# Predictions of a model fitted to DFT for possibly hypothetical materials (not calculations)

When monoclinic CrK2O4 [No. 12] is calculated with ML-DFT-HSE06, the εs is 7.
We ran ML-DFT-r2SCAN on Ca2Zr5N8 [C2/m] and found that its εs is 72.
We ran ML-r2SCAN+U+rVV10 and HSE06 on monoclinic Mn2TaSb3F30 [No. 15] and found that its εs is 5.0.
We ran ML-r2SCAN+U+rVV10, with HSE06's ε∞ on Ti3MnAl6In3Ni4O23 [P-1] and found that its εs is 16.
We ran ML-r2SCAN+U and HSE06 on RbK2CrO4 [Fmm2] and found that its εs is 8.
We ran ML-r2SCAN+rVV10 and HSE06 on triclinic TcH3C2O2Br2 [No. 2] and found that its εs is 4.8.
When CdC5OLaH5Cl2 [C2/c] is calculated with ML-r2SCAN and r2SCAN+rVV10, the εs is 7.
When rhombohedral Cr7AlO12 [No. 146] is calculated with ML-r2SCAN+U+rVV10 and HSE06, the εs is 10.
When Ca4As2O [I4/mmm] is calculated with ML-r2SCANh, the εs is 25.
When monoclinic TaAlSrO5 [No. 15] is calculated with ML-DFT-r2SCAN, the εs is 22.
When RbTi3O8 [C2/m] is calculated with ML-r2SCAN+U and HSE06, the εs is 14.
We ran ML-DFT-r2SCAN on TlAuS2 [Cmcm] and found that its εs is 24.